a-Ga<sub>2</sub>O<sub>3</sub>–Ta<sub>2</sub>O<sub>5</sub> (66 mol% Ga<sub>2</sub>O<sub>3</sub>, 34 mol% Ta<sub>2</sub>O<sub>5</sub>) by ML-r2SCAN+rVV10 (remark: a learned potential made the glass) → density ρ 6.19 g cm⁻³
amorphous In34Se66 by ML-r2SCAN+rVV10 (remark: a learned potential made the glass) → density ρ 5.39 g cm⁻³
amorphous Fe83B9Co8 by ML-DFT-r2SCAN (remark: a learned potential made the glass) → density ρ 7.60 g cm⁻³
a-In<sub>2</sub>O<sub>3</sub>–Al<sub>2</sub>O<sub>3</sub>–SnO<sub>2</sub> (63.7 mol% In<sub>2</sub>O<sub>3</sub>, 13.3 mol% Al<sub>2</sub>O<sub>3</sub>, 23 mol% SnO<sub>2</sub>) by ML-r2SCAN+rVV10 (remark: a learned potential made the glass) → density ρ 6.41 g cm⁻³
a-Al<sub>2</sub>O<sub>3</sub>–SiO<sub>2</sub>–B<sub>2</sub>O<sub>3</sub>–ZrO<sub>2</sub> (30 mol% Al<sub>2</sub>O<sub>3</sub>, 48.6 mol% SiO<sub>2</sub>, 12.9 mol% B<sub>2</sub>O<sub>3</sub>, 8.6 mol% ZrO<sub>2</sub>) by ML-r2SCAN+rVV10 (remark: a learned potential made the glass) → density ρ 2.68 g cm⁻³
a-TiO<sub>2</sub>–Al<sub>2</sub>O<sub>3</sub> (94.2 mol% TiO<sub>2</sub>, 5.8 mol% Al<sub>2</sub>O<sub>3</sub>) by ML-r2SCAN+rVV10 (remark: a learned potential made the glass) → density ρ 3.85 g cm⁻³
a-W<sub>17</sub>Ge<sub>37</sub>Te<sub>9</sub>S<sub>37</sub> (at.%) by ML-r2SCAN+rVV10 (remark: a learned potential made the glass) → density ρ 5.33 g cm⁻³
a-Si<sub>0.93</sub>Zr<sub>0.07</sub>O<sub>1.33</sub>N<sub>0.44</sub> by ML-r2SCAN+rVV10 (remark: a learned potential made the glass) → density ρ 2.67 g cm⁻³
a-Y<sub>0.96</sub>Sr<sub>0.04</sub>O<sub>0.54</sub>N<sub>0.63</sub> by ML-r2SCAN+rVV10 (remark: a learned potential made the glass) → density ρ 4.95 g cm⁻³
amorphous As61Mg35P4 oxide by ML-r2SCAN+rVV10 (remark: a learned potential made the glass) → density ρ 3.95 g cm⁻³
a-SiO<sub>2</sub>–Ta<sub>2</sub>O<sub>5</sub>–ZrO<sub>2</sub> (59.9 mol% SiO<sub>2</sub>, 27.4 mol% Ta<sub>2</sub>O<sub>5</sub>, 12.7 mol% ZrO<sub>2</sub>) by ML-r2SCAN+rVV10 (remark: a learned potential made the glass) → density ρ 4.85 g cm⁻³
a-Ga<sub>6</sub>Ge<sub>49</sub>Si<sub>15</sub>Se<sub>30</sub> (at.%) by ML-r2SCAN+rVV10 (remark: a learned potential made the glass) → density ρ 4.62 g cm⁻³